Estimates, from a fitted model

# ML-estimated atomic volume Ω [Å³]; ML-estimated formation enthalpy [eV/atom]
CdAg2SiTe4, 30.3, -0.21
HgH4C3Br2Rb, 17.75, -0.31
MoTlP$_{2}$HO$_{9}$, 13.80, -2.0
Pb$_{2}$Al$_{3}$YO$_{8}$, 14.90, -2.8
CaTe$_{2}$CuO$_{7}$, 12.74, -1.6
Co21.73Sn1.27B6, 10.09, -0.17
Pr$_{6}$BrN$_{3}$O$_{4}$, 18.14, -2.8
Ni3Na5V4HO16 (space group C2/c), 12.00, -2.1
Ag$_{2}$ZnLi, 15.54, -0.16
CoC$_{26}$S$_{14}$Br$_{4}$F$_{12}$, 17.31, -0.28
Na4Mg7As6O24, 11.66, -2.3
Sr$_{2}$CCl$_{2}$O$_{2}$, 19.46, -2.6
H$_{8}$C$_{4}$I$_{6}$SeO, 20.8, -0.12
Hf0.95Y0.05O1.943, 11.48, -3.9
TlK$_{5}$GeSe$_{3}$O$_{3}$, 26.5, -1.4
Sr0.2Ca1.8FeMoO6, 11.73, -2.6